C8H11IO2S (space group P-1) / ML-r²SCAN+rVV10 / average electron effective mass 4.9 m_0
H10C8SN2 (space group P-1) / ML-r²SCAN+rVV10 / average electron effective mass 4.2 m_0
Ag2 O12 P4 Sr1 (space group P4/nbm) / ML-r2SCAN meta-GGA / average electron effective mass 0.54 m_0
I2 Ni1 Se6 (space group P-1) / ML-r²SCAN+rVV10 / average electron effective mass 1.22 m_0